MoWS3O3 (R3m, #160), T = 300 K by ML-r2SCAN → lattice thermal conductivity without isotope scattering 28.5 W/mK
Na2Hf6O13 (C2/m), at 300 K by ML-r2SCAN → lattice thermal conductivity without isotope scattering 2.38 W/mK
AgFeSnO4 (P1, #1), T = 300 K by ML-r2SCAN → lattice thermal conductivity without isotope scattering 2.73 W/mK
Mg4MnS5 (C2/m, #12), T = 300 K by ML-r²SCAN+rVV10 → lattice thermal conductivity without isotope scattering 6.3 W/mK
Rb3Na9Bi4 (Pm-3m) by ML-r²SCAN+rVV10 → isotopically pure average lattice thermal conductivity at room temperature (r2SCAN, BTE) 0.59 W/mK
Mg2GeTe4 (Pnma, #62), T = 300 K by ML-r2SCAN → lattice thermal conductivity without isotope scattering 1.65 W/mK
MgSe (F-43m, #216), T = 300 K by ML-r²SCAN+rVV10 → lattice thermal conductivity without isotope scattering 29.3 W/mK
HfP3O8 (P1, #1), T = 300 K by ML-r²SCAN+U → lattice thermal conductivity without isotope scattering 1.99 W/mK
Li2Si3P3 (P212121), at 300 K by ML-r2SCAN → lattice thermal conductivity without isotope scattering 2.67 W/mK
Bi3Sc5O12 (Ia-3d, #230) by ML-r2SCAN → isotopically pure average lattice thermal conductivity at room temperature (r2SCAN, BTE) 1.21 W/mK
K2LiVS4 (Fddd, #70), T = 300 K by ML-r²SCAN+rVV10 → lattice thermal conductivity without isotope scattering 0.62 W/mK
BiZr31O64 (I-4m2, #119), T = 300 K by ML-r2SCAN → lattice thermal conductivity without isotope scattering 2.72 W/mK
NiZn2AlSe4 (I-42m, #121) by ML-r²SCAN+rVV10 → isotopically pure average lattice thermal conductivity at room temperature (r2SCAN, BTE) 7.4 W/mK
Na9Be2Tc3F25 (C2, #5), temperature: 300 by ML-r2SCAN → isotopically pure average lattice thermal conductivity at room temperature (r2SCAN, BTE) 0.87 W/mK
SrPd2S4 (P21/m) by ML-r²SCAN+rVV10 → isotopically pure average lattice thermal conductivity at room temperature (r2SCAN, BTE) 3.06 W/mK
LaPd2F11 (I4/mcm, #140), T = 300 K by ML-r2SCAN → lattice thermal conductivity without isotope scattering 1.76 W/mK
Ag2LaAlO4 (Pnma, #62), T = 300 K by ML-r2SCAN → lattice thermal conductivity without isotope scattering 1.78 W/mK
LiTlPtF6 (P-31c), at 300 K by ML-r2SCAN → lattice thermal conductivity without isotope scattering 0.94 W/mK
Mg2In2Te5 (P-3m1, #164), T = 300 K by ML-r²SCAN+rVV10 → lattice thermal conductivity without isotope scattering 1.74 W/mK
Fe7Mo3O18 (Cmmm, #65), T = 300 K by ML-r²SCAN+U → lattice thermal conductivity without isotope scattering 5.3 W/mK
Ra4AuN2F (C2), temperature: 300 by ML-r²SCAN+rVV10 → isotopically pure average lattice thermal conductivity at room temperature (r2SCAN, BTE) 0.81 W/mK
Mg2ZnN2 (I4/m, #87), T = 300 K by ML-r2SCAN → lattice thermal conductivity without isotope scattering 11.8 W/mK
ordered Sb2Se2.5S0.5 (P2_1/c, #14) by ML-r2SCAN → isotopically pure average lattice thermal conductivity at room temperature (r2SCAN, BTE) 0.86 W/mK
RbLaS4 (P4/nbm, #125), T = 300 K by ML-r²SCAN+rVV10 → lattice thermal conductivity without isotope scattering 2.38 W/mK
Ca2OCl2 (P21/c), at 300 K by ML-r2SCAN → lattice thermal conductivity without isotope scattering 1.87 W/mK
SrRuO(AsO4) (C2/c, #15), T = 300 K by ML-r²SCAN+U → lattice thermal conductivity without isotope scattering 4.2 W/mK
AgCdInS3 (Cm), at 300 K by ML-r²SCAN+rVV10 → lattice thermal conductivity without isotope scattering 1.07 W/mK
Cu2CdSiTeS3 (Pmn2_1, #31), T = 300 K by ML-r2SCAN → lattice thermal conductivity without isotope scattering 2.97 W/mK
La2SrZrO6 (P21/c), at 300 K by ML-r2SCAN → lattice thermal conductivity without isotope scattering 1.87 W/mK
CrPO4 (Cmmm, #65), T = 300 K by ML-r²SCAN+U → lattice thermal conductivity without isotope scattering 56 W/mK
YMnO4 (I41/amd) by ML-r²SCAN+rVV10 → isotopically pure average lattice thermal conductivity at room temperature (r2SCAN, BTE) 9.9 W/mK
Hf3Pd4Bi2Si2 (I-42m), at 300 K by ML-r2SCAN → lattice thermal conductivity without isotope scattering 6.5 W/mK